In2GeTe in I-42d, #122, antisite Te on the In sublattice
functional: ML-DD-RSH-CAM
remark: further charges may be stable
transition level above valence band (+1/0): 0.24 eV

SrZrN2 (strontium zirconium nitride) in P321, #150, Zr monovacancy
functional: ML-hybrid DFT (HSE06)
remark: further charges may be stable
transition level above valence band (+1/0): 1.13 eV